A fitted model's guesses for materials that may not exist (not calculations)

Ga4SiAs3(110) surface (No. 215); an ML model of the study of adsorption in HSE06+D4 (starting from r2SCAN's structures); HSE06-D4 E_ad of H -0.69 eV
Mg-Ag-Zn compound Mg2AgZn6 (No. 12), (31-1) slab; an ML model of the study of adsorption in HSE06+D4 (starting from r2SCAN's structures); HSE06-D4 E_ad of O -0.72 eV
InGaTe3 (Cc), (010) surface; ML-RPBE; *CH3 adsorption energy ΔE from RPBE 1.03 eV
manganese iridium phosphide (MnIr5P) (No. 123), (221) slab; an ML model of the study of adsorption in HSE06 (starting from r2SCAN's structures); O adsorption energy (HSE06) 0.05 eV
samarium rhodium germanide (Sm2RhGe3) (No. 194), (10-10) slab; an ML model of the study of adsorption in HSE06 (starting from r2SCAN's structures); N adsorption energy (HSE06) -0.45 eV
bismuth indium oxide (Bi3InO6) (No. 36), (110) slab; ML-BEEF-vdW, on RPBE's structures; energy of adsorption E_ad of hydrogen at the BEEF-vdW level -0.11 eV
Ta2PdSi2 (C2/m), (110) surface; an ML model of the study of adsorption in HSE06+D4 (starting from r2SCAN's structures); CO adsorption energy (HSE06+D4) -2.07 eV
Ni-Ag compound NiAg (No. 13), (10-1) slab; ML-RPBE; DFT-RPBE adsorption energy E_ads of H -0.20 eV
YV31C31H(001) surface (No. 12); ML-RPBE; DFT-RPBE adsorption energy E_ads of H -0.22 eV
Rh-Al compound RhAl2 (No. 225), (110) slab; ML-RPBE; DFT-RPBE adsorption energy E_ads of S -1.40 eV
ZnSiAs2(001) surface (No. 122); an ML model of the study of adsorption in HSE06+D4 (starting from r2SCAN's structures); HSE06-D4 E_ad of N -0.05 eV
SbAs2S4(01-1) surface (No. 1); an ML model of the study of adsorption in HSE06 (starting from r2SCAN+rVV10's structures); H adsorption energy (HSE06) 0.46 eV
zirconium vanadium telluride (ZrV2Te4) (No. 12), (001) slab; ML-RPBE; *COOH adsorption energy ΔE from RPBE -0.39 eV
silver gallium telluride (Ag2GaTe3) (No. 44), (310) slab; an ML model of the study of adsorption in HSE06 (starting from r2SCAN's structures); S adsorption energy (HSE06) 0.48 eV
barium palladium silicide (BaPd2Si) (No. 62), (111) slab; ML-RPBE; DFT-RPBE adsorption energy E_ads of O -1.08 eV
Sr8Mg2Ag (C2/m), (201) surface; ML-RPBE; DFT-RPBE adsorption energy E_ads of C 2.73 eV